A fitted model's guesses for materials that may not exist (not simulated directly)

[ML-r²SCAN+rVV10 shifted to the HSE06 gap] RaSe2O5 (space group C2/c): limiting efficiency of a 0.5-micrometre-thick solar cell based on the direct absorption spectrum = 0.0 %
[ML-r²SCAN+U and HSE06] KCoO2 (space group P4/nmm): frequency of the highest polar LO mode = 781 cm⁻¹